These calculated values have been blurred a little, so none is exact.

As for the orthorhombic Ag$_{3}$Sn(100)/rhombohedral Bi$_{2}$Te$_{3}$(0001) interface (remark: this method failed a lab check: a barrier's change between two metals on one substrate), the electron Schottky barrier with approximate r2SCAN+rVV10 with HSE06 band edges comes out at about -0.6 eV.
For ZnO(0001) with a TaSi$_{2}$ overlayer (remark: this method failed its lab check), the electron Schottky barrier expected from approximate r2SCAN with HSE06 band edges is -0.27 eV.
In the approximate r2SCAN with HSE06 band edges description of Si(110) with an Ir$_{2}$Si overlayer, with Hf segregation (remark: this method failed its lab check), the electron Schottky barrier is 0.7 eV.
Within approximate r2SCAN+rVV10 with HSE06 band edges, the electron Schottky barrier for SiC(110) (zinc blende type) covered by Zn(0001) comes to 0.87 eV.
The electron Schottky barrier obtained with approximate r2SCAN with HSE06 band edges for diamond(111) with a TaV$_{2}$ overlayer (remark: this method failed its lab check) is 4.03 eV.
Property: ΔE$_{c}$ (Al$_{0.8}$Si$_{0.2}$O$_{1.37}$N$_{0.15}$ relative to GaAs); system: a film of amorphous Al$_{0.8}$Si$_{0.2}$O$_{1.37}$N$_{0.15}$ on GaAs (remark: a learned potential made the glass; this method failed its lab check); approximate r2SCAN with hybrid band edges value: about 2.2 eV.
For a system consisting of Pt(111) on CaF2(111) (fluorite structure), the approximate r2SCAN+rVV10 with HSE06 band edges electron Schottky barrier is about 5.10 eV.
The approximate r2SCAN+rVV10 with HSE06 band edges data give the electron Schottky barrier for Pm-3m MgAu(110) on P63/mmc Zr2N2S(0001) (remark: this method failed a lab check: a barrier's change between two metals on one substrate) as -0.01 eV.
The approximate r2SCAN with HSE06 band edges number for the electron Schottky barrier of Si(111) with a SrSi overlayer, with Ti segregation (remark: this method failed its lab check) is 0.76 eV.
Entry for AlAs(001) with a NbN overlayer (remark: this method failed a lab check: a barrier's change between two contacts on one III–V crystal; this method failed a lab check: a barrier's change between two nitrides or other such compounds on Si or Ge): approximate r2SCAN with HSE06 band edges electron Schottky barrier = 0.8 eV.
The approximate r2SCAN+rVV10 with HSE06 band edges data give the electron Schottky barrier for the tetragonal ZrH$_{2}$(101)/tetragonal SrS$_{2}$(112) interface (remark: this method failed a lab check: a barrier's change between two metals on one substrate) as 0.48 eV.
For a system consisting of the hexagonal Ti(0001)/cubic CdSe(110) interface (remark: this method failed a lab check: a barrier's change between two metals on one substrate), the approximate r2SCAN+rVV10 with HSE06 band edges electron Schottky barrier is about -0.19 eV.
